Estimates for ideal, clean interfaces

Crystal  Theory  Work of separation [J/m²]
hexagonal Ti₅Si₃(101̄0) on an α-MoGe₂(100) substrate  surrogate r2SCAN+rVV10  3.8
α2-Ti₃Al(202̄1) on an orthorhombic Pd₂B(101) substrate  surrogate r2SCAN+rVV10  4.1